The following values are all machine-learning estimates of the named functional's results, rather than calculations or measurements. Some random noise has been added.

The ML-r2SCAN+rVV10 work of separation (relaxed, with the impurity staying on whichever surface gives the lower energy) for the interface between Pt3Sn(111) and rutile-type MgF2(101) containing 6.9e14 F atoms per square centimetre (remark: this method failed a lab check: a work of adhesion's change between two substrates) is about 1.0 J/m2.
Modelling C on the W sublattice paired with Sn on the W sublattice at nearest-neighbour distance in bulk 2H-WSe2 with ML-HSE06, one finds that the binding energy (cost of moving the two defects far apart, all species neutral) is about 0.88 eV.
If ML-HSE06 is used for a vacancy left by a missing Ge atom directly beside one Cu atom in place of a host Ge atom in rutile GeO2, the resulting defect-pair binding energy (all species neutral, positive for attraction) is 0.6 eV.
For the neutral complex binding energy of a complex of Re substituting for In and one S atom in an interstitial position at nearest-neighbour separation in bixbyite In2O3, ML-HSE06 yields 1.20 eV.
Our ML-r2SCAN+rVV10 estimate of the relaxed separation work (lower of the values for leaving the impurity on the film or on the substrate) for the Ag(111)-on-VSi2(11-21) (C40 structure) interface carrying H impurities at 1.9e14 cm⁻² (remark: this method has passed no lab check, and failed one on pairs that react) is about 1.8 J/m2.
For an interstitial O atom as a nearest neighbour of Na occupying one Ge site in germanium, the ML-HSE06 binding energy (drop in energy from two distant neutral defects to one neutral pair) is 1.62 eV.
For the Cr interstitial and the W_Si substitutional defect in adjacent positions in the SiGe lattice, ML-HSE06 gives the pair stabilization energy (energy saved by combining two neutral defects into a neutral complex) as 2.4 eV.
The work of separation obtained with ML-r2SCAN+rVV10 for the Os(0001)/β-gallia-type Ga2O3(100) interface with Cr at 1/4 monolayer coverage (remark: this method failed a lab check: a work of adhesion's change between two substrates) is about 1.8 J/m2.
We report the ML-r2SCAN segregation energy (minimum dopant energy over interface sites minus its energy within the semiconductor) for Y5Ge3 on Si(001) with one W atom in an interstitial position at the interface (remark: an idealized interface) as -1.9 eV.
The binding energy (drop in energy from two distant neutral defects to one neutral pair) for a pair of adjacent defects in BeO (P63mc) comprising the Nb interstitial and an interstitial Li atom, according to ML-HSE06, is about 0.33 eV.
This section concerns Si2N2O(010) (sinoite structure) coated with Ag(111), with N at an areal density of 9.3 nm^-2 at the boundary (remark: not checked against measurements), whose work of separation after relaxation in ML-r2SCAN is about 0.3 J/m².
Based on ML-HSE06, the incremental binding energy (separate cluster and interstitial minus the combined complex, all neutral) for Si containing one Al atom in an interstitial position attached to the Sn2V cluster is estimated at 3.8 eV.
The total binding energy (neutral cluster relative to all its separate neutral parts, positive if bound) for the vacancy-dopant cluster InB2V in silicon, according to ML-HSE06, is 3.0 eV.
[ML-r2SCAN] The relaxed separation work for an overlayer of Ru(0001) on anti-CdI2-type Ta2C(01-12) with a sheet density of 3.3e14 F atoms per cm² at the buried interface (remark: not checked against measurements) is about 2.5 J/m².
For the Bi(0001)/fluorite-type CoSi2(110) boundary decorated with S at a dose of 3.3e14 cm^-2 (remark: not checked against measurements), the relaxed work of separation (impurity left on the energetically preferred surface) expected from ML-r2SCAN is about 0.2 J/m².
The ML-r2SCAN prediction for the interface segregation energy (referenced to the dopant inside the semiconductor, negative if the best interface site attracts it) of the W interstitial at the SiGe(110) face beneath a layer of Mo3Ge (remark: an idealized interface) is -2.74 eV.
Within the ML-HSE06 approximation, the binding energy (drop in energy from two distant neutral defects to one neutral pair) for the Ag_i defect taken up by a vacant Ge site in Ge (Fd-3m) takes the value 2.6 eV.
The ML-r2SCAN+rVV10 prediction for the work of separation (relaxed separated slabs minus the joined interface, per unit area, with the impurity on its preferred side) of the Pd(111)/Mo2C(101) (ζ-Fe2N structure) junction incorporating a sheet density of 1.2e15 S atoms per cm² (remark: this method has passed no lab check, and failed one on pairs that react) is 2.1 J/m².
